Read every value below as a machine-learned estimate of what the stated method would give, not as a calculation or measurement. Some random noise has been added.

Within the estimated r2SCAN approximation, the impurity-modified work of separation for Bi(0001) bonded to Ti-ended TiB2(0001) (aluminium diboride structure) with 7.9 atoms of Cl per square nanometre in between (remark: not checked against measurements) takes the value 0.00 J/m².
Using estimated r2SCAN+rVV10, we find that the relaxed work of separation (impurity left on the energetically preferred surface) for Ti-ended Ti3SiC2(0001) (312 MAX structure) coated with Rh(111), with 10.6 atoms/nm² of F at the boundary (remark: this method has passed no lab check, and failed one on pairs that react) is 0.4 J/m2.
Estimated work of separation (relaxed separated slabs minus the joined interface, per unit area, with the impurity on its preferred side) for the Au(001)/rhombohedral trifluoride-type AlF3(01-12) stack with C at 1/2 monolayer coverage between the layers (remark: not checked against measurements) (estimated r2SCAN): 0.3 J/m2.
The table lists the estimated r2SCAN+rVV10 relaxed film-substrate work of separation for the Zn(0001)/anti-CdI2-type Ta2C(01-12) interface with 5.5 Cl atoms per square nanometre (remark: this method has passed no lab check, and failed one on pairs that react) as 0.57 J/m².
System: the In(101)/tetragonal zirconia-type HfO2(101) interface with 9.8e14 O atoms per square centimetre (remark: not checked against measurements); functional: estimated r2SCAN; work of separation after relaxation: 1.0 J/m².
In this work, the relaxed work of separation (cost per unit area of detaching the film, with the impurity on the more favourable face) for the Cu3Au(111)/ZrO2(101) (tetragonal zirconia structure) interface with 8.1e14 atoms/cm² of Cl (remark: this method failed a lab check: a work of adhesion's change between two substrates) at the estimated r2SCAN+rVV10 level is about 0.5 J/m2.
We consider the TiAl(101)/ZrO2-ended cubic perovskite-type BaZrO3(001) stack with 3/4 ML of O between the layers (remark: not checked against measurements), for which the estimated r2SCAN work of separation is 0.8 J/m2.
For the film-substrate work of separation (including relaxation, with the impurity remaining on the surface where it is more stable) of a film of Cd(0001) on B-ended NbB2(0001) (aluminium diboride structure) with 1.2e15 atoms/cm² of N at the interface (remark: not checked against measurements), estimated r2SCAN yields 0.36 J/m2.
Density functional theory with estimated r2SCAN+rVV10 puts the interfacial work of separation (both surfaces relaxed, impurity retained by the one that binds it more strongly) for a layer of Sn(100) on a substrate of antifluorite-type Li2O(111) with 1.4e15 atoms/cm² of S sandwiched between them (remark: this method failed a lab check: a work of adhesion's change between two substrates) at 0.4 J/m².
Q: What is the estimated r2SCAN+rVV10 relaxed separation work for In(101) on TaN(10-10) (tungsten carbide structure) with 0.39 ML of O between them (remark: this method has passed no lab check, and failed one on pairs that react)? A: 1.5 J/m2.
